| Formula | Functional | Remark | Work of separation [J/m²] |
|---|---|---|---|
| GaAs(110) [F-43m] with a Ga2O3(01-12) [R-3c] overlayer | ML-r²SCAN+rVV10 | this method failed a lab check | 0.8 |
| MoTe2(0001) [P6_3/mmc] with an AlInN2(010) [Pmc2_1] [wurtzite (10-10)] overlayer | ML-r²SCAN+rVV10 | this method failed a lab check | 0.5 |
| P63/mcm Hf5Al3N(10-10) on P42/nmc ZrO2(100), fit 2 | ML-r²SCAN+rVV10 | this method failed a lab check | 1.9 |
| LiAlGe(110) [F-43m] with a ScB12(100) [Fm-3m] overlayer | ML-r²SCAN+rVV10 | this method failed a lab check | 2.0 |
| BaWO4(112) [I4_1/a] with a ThTe(100) [Pm-3m] overlayer, coincidence cell 2 | ML-r²SCAN+rVV10 | this method failed a lab check | 2.0 |
| F-43m BN(100) on C2/m Al2O3(100) | ML-r²SCAN+rVV10 | this method failed a lab check | 1.9 |
| ZnSiN2(100) [Pna2_1] with an Al(111) [Fm-3m] overlayer, coincidence cell 2 | ML-r²SCAN+rVV10 | this method failed a lab check | 2.1 |
| ZnTe(100) [F-43m] with an InGaAs2(100) [P-4m2] [zincblende (110)] overlayer | ML-r²SCAN+rVV10 | this method failed a lab check | 0.7 |
| SrBi2O4(100) [C2/m] with a PbClF(001) [P4/nmm] overlayer | ML-r²SCAN+rVV10 | this method failed a lab check | 0.2 |
| NaErS2(10-11) [R-3m] with a PdGe(111) [Pnma] overlayer, coincidence cell 2 | ML-r²SCAN+rVV10 | this method failed a lab check | 0.8 |
| P63/m Nb3Se4(10-10) on P42/mmc PtS(110), fit 3 | ML-r²SCAN+rVV10 | this method failed a lab check | 1.5 |
| I-42d CuGaSe2(101) on P63/mmc MoSe2(0001), fit 2 | ML-r²SCAN+rVV10 | this method failed a lab check | 0.2 |